Learned estimates of DFT results for materials that may not exist (not calculations).

Sn(100)/CaSnO₃(001) stack | ML-r2SCAN+rVV10 with HSE06 band edges | Schottky barrier to the conduction band: 0.67 eV
TeSc in C2/m, No. 12 | ML-DD-r2SCANH with spin-orbit coupling | predicted Eg: 0.57 eV